Estimates, from a fitted model

Columns: ML-estimated workfunction [eV]; ML-estimated volume per atom [Å³/atom]; ML-estimated thermal conductivity [W/(m K)]
Pr₀.₇₈Ce₀.₂₂B₅.₈₇: 2.5 10.17 58
EuCo0.62Ni1.38As2: 3.6 17.13 11.0
NiFe₁.₉₂Al₀.₀₈O₄: 5.2 10.30 8.2
RbFe2P2: 1.4 19.79 5.4
Mo2SiTe4: 4.9 25.8 1.88
Y₅Ir₂: 2.9 26.0 1.21
La₀.₂₆Ba₀.₇₄B₆: 2.7 10.95 23.2
NdNbS₄: 5.0 21.9 1.34
La0.28Sr0.72B6: 2.5 10.40 21.4
Rb₃Al₂Cu₆: 2.4 24.4 34.2
Cs3Mn: 1.9 72.9 2.84
KCu₂O₃: 3.9 14.59 4.89
CrTeSn: 4.5 23.5 4.82
Na₃Ga₂₀: 3.8 20.4 21.4
IrP: 5.4 14.25 17.7
TlBi0.7Sb0.3Te2: 4.8 33.4 0.79
B₄S₇Mn: 5.2 18.16 4.50
GaSiNiTeS2: 5.0 21.1 2.36
W₃CS₈: 5.4 18.84 15.7
TiZrC2: 4.1 11.83 35.1
CoAl₂: 4.3 13.65 32.0
NaNdCu6: 2.9 16.33 39.7
Pr0.8Nd0.2Co1.71As2: 4.4 17.43 8.1
Ce₃Sb₄: 3.7 29.9 1.17
InTeCl: 5.0 31.7 1.08
Rb₃PrAg₃Br₃Cl₆: 4.7 29.8 0.286
Pb2I6O: 5.1 36.3 0.50